Machine-learning estimates for real and hypothetical materials (not first-principles results):

ML-DFT (r2SCAN) predicts that H₂₁C₂₄N₅Cl₂O₇ in #2 has a r2SCAN high-frequency relative permittivity of 3.08.
ML-DFT (r2SCAN) gives the (101̄) facet of aluminum oxide (Al₃O₅) in #12 an ionisation energy of 6.93 eV.
ML-r²SCAN+rVV10 gives CuMnTeSe in #160 a plasma frequency ωp of 2.85 eV.
ML-r²SCAN+rVV10 gives non-crystalline Ge₄₇Te₂₈Se₁₆S₉ (at.%) (remark: a learned potential made the glass) a modulus of elasticity of 28.6 GPa.
ML-r²SCAN with HSE06 band edges gives CaSn3 on Si(111) (remark: this method failed a lab check) an n-type Schottky barrier of 0.48 eV.
ML-DFT (r2SCAN) predicts that CdS(101̄0) covered by TiAl has an interfacial energy per unit area (γ_int) of -0.14 J/m².
ML-DFT (r2SCAN) predicts that Mn3Al on amorphous HfO2 (remark: a learned potential made the glass; this method failed a lab check) has an eWF of 3.74 eV.
ML-DD-RSH-CAM gives Eu(Y) in barium yttrium silver selenide (BaYAgSe₃) in #63 (remark: further charges may be stable) a (0/1-) acceptor level above the valence band of 0.88 eV.
ML-hybrid DFT (HSE06) predicts that the (001) facet of calcium vanadium oxide (CaV₃O₈) in #12 (from the bulk band edges) has an ionisation energy of 6.24 eV.
ML-r²SCAN+rVV10 gives amorphous Hf55Ta34Al11 oxide (remark: a learned potential made the glass) a modulus of elasticity of 129 GPa.
ML-r²SCAN+rVV10 predicts that cadmium scandium selenide (Cd₃Sc₂Se₆) in #156 has a G of 15.6 GPa.
ML-r²SCAN+rVV10 with HSE06 band edges gives Pr₂O₂Se(011̄1) on a KMgH₃(110) substrate (remark: 4f levels left out) a valence band discontinuity ΔEv (positive if higher in Pr₂O₂Se) of 0.79 eV.
an ML model of a dielectric-dependent hybrid with spin–orbit coupling predicts that the interface of Ba₀.₅Pb₀.₅ZrO₃ with PbHfO₃ on Ba₀.₅Pb₀.₅Hf₀.₅Ti₀.₅O₃(001) (remark: this method failed a lab check) has a conduction band discontinuity ΔEc (positive if higher in PbHfO₃) of -0.58 eV.
ML-r²SCAN+U predicts that calcium niobium oxide (Ca₂NbO₄) in #122 has a hole effective mass of 8.4 mₑ.
ML-r²SCAN+rVV10 predicts that F-43m GaSb(100) on Cmcm Ca3VN3(001), fit 2 (remark: this method failed a lab check) has an ideal work of separation (W_sep) of 1.26 J/m².
ML-DFT (r2SCAN) gives Hf4Sc2Zn3In2Ga4 in Cm a formation energy of -0.47 eV/atom.
ML-r²SCAN+rVV10 gives magnesium cadmium sulfide (MgCd₄S₅) in #193 a hole effective mass of 1.12 mₑ.
ML-DFT (r2SCAN) gives TaZr on amorphous HfO2 with 2 O/nm² between them (remark: a learned potential made the glass; this method failed a lab check) an eWF of 3.61 eV.
ML-r²SCAN+U predicts that Li4MnTiO6 in C2 has a K0 of 118 GPa.
ML-r²SCAN with HSE06's shift gives non-crystalline Ge₁₀Sb₂₁Te₆₀S₉ (at.%) (remark: a learned potential made the glass; this method failed a lab check) a predicted Tauc bandgap Eg of 0.65 eV.
ML-r²SCAN+rVV10 predicts that Cd2TeS in P-4m2 has an average linear thermal expansivity at room temperature of 4.0 ppm/K.
ML-DFT (r2SCAN) predicts that non-crystalline Si₀.₆₄Ta₀.₃₆O₁.₉₂₈N₀.₁₆₈ (remark: a learned potential made the glass) has a per-atom formation energy of -2.74 eV/atom.
ML-r²SCAN+rVV10 gives non-crystalline Lu₀.₉₄Al₀.₀₆O₀.₄₃₅N₀.₇₁ (remark: a learned potential made the glass) an energy of formation ΔEf of -2.31 eV/atom.
ML-DFT (r2SCAN) predicts that non-crystalline (HfO₂)₀.₇₃₃(La₂O₃)₀.₁₆₃(TiO₂)₀.₁₀₅ (remark: a learned potential made the glass) has an ε(0) of 21.3.
ML-DFT (r2SCAN) gives the amorphous SiO₂/HfO₂ interface with 3.6×10¹⁴ beryllium atoms per cm² added as an oxide layer (remark: a learned potential made the glass; this method failed a lab check; the HfO2 is largely crystalline) a shift in threshold voltage of 0.054 V.
ML-DFT (r2SCAN) gives Mg₇Be₁₃B₄Rh₈ in #10 a G of 83 GPa.
ML-DFT (r2SCAN) gives potassium sodium fluoride (KNaF₂) in #166 a CBM effective mass of 0.55 mₑ.
ML-DFT (r2SCAN) gives Si(111) covered by LaPd₃, with interfacial Ga an interfacial energy per unit area (γ_int) of -0.12 J/m².
ML-DFT (r2SCAN) predicts that non-crystalline Fe₅₈B₂₀P₂₂ (at.%) (remark: a learned potential made the glass) has an energy of formation ΔEf of -0.08 eV/atom.
ML-r²SCAN with HSE06's shift gives non-crystalline (P₂O₅)₀.₃₄₂(ZrO₂)₀.₃₈₉(ZnO)₀.₂₆₈ (remark: a learned potential made the glass; this method failed a lab check) a predicted Tauc bandgap Eg of 5.78 eV.
ML-hybrid DFT (HSE06) predicts that the (104̄) facet of ReC₉Se₂Cl₃F₈ in #14 (from the bulk band edges) has an ionisation energy of 6.78 eV.
ML-r²SCAN+rVV10 gives Cd₆Bi₂ON in #225 a G of 20.6 GPa.